Surrogate-model predictions

| Compound | Theory | Remark | Result |
|---|---|---|---|
| film of P4/mmm NbIr (101) on P-3m1 GST (0001) | ML-predicted r²SCAN+rVV10 | this method failed a lab check: work of separation | separation work 1.56 J m-2 |
| P-31m PbSb2O6(10-12) on P4/nmm CaHCl(001) | ML-predicted r²SCAN+rVV10 | - | separation work 0.65 J m-2 |
| I4/mcm Zr2Si(001) on Pnma TiB(001) | ML-predicted r²SCAN+rVV10 | - | separation work 4.98 J m-2 |
| titanium nitride (001)/aluminum fluoride (10−10) interface | ML-predicted r²SCAN+rVV10 | this method failed a lab check: a work of adhesion's change between two substrates | ideal work of separation (W$_{sep}$) 0.45 J m-2 |